These calculated values have been blurred a little, so none is exact

Interstitial Cr diffusion in monoclinic ZrO₂ (P2₁/c, No. 14) (3+ charge state, unpaired electrons: 3) was studied in approximate r2SCAN meta-GGA, where its Em along [1 0 1] equals 2.27 eV.
Within approximate r2SCAN meta-GGA, interstitial Br diffusion in corundum Al₂O₃ (R3̄c, No. 167) (1- charge state) is found to have a migration barrier in all three dimensions of 1.74 eV.
Vacancy-mediated Mg diffusion on the B sublattice in zinc blende BN (F4̄3m, No. 216) (4- charge state) was studied in approximate r2SCAN meta-GGA (remark: The guest and the vacancy have formal charges of one sign, so they may repel, and be kept together only by the definition), where its migration barrier in all three dimensions equals 3.15 eV.
Within approximate HSE06 hybrid DFT, Cl migration by the interstitial mechanism in CaF2 (Fm-3m) (fluorite-type, charge -1) (remark: In r2SCAN a form with the displaced host atom further from the guest, or the host further rearranged, lies up to 0.5 eV below the lowest compact form; The lowest form's or the saddle's largest moves, in the smaller cell and then in HSE06, add up to over 0.8 Å, so HSE06's value is less sure) is found to have a migration barrier in all three dimensions of 0.18 eV.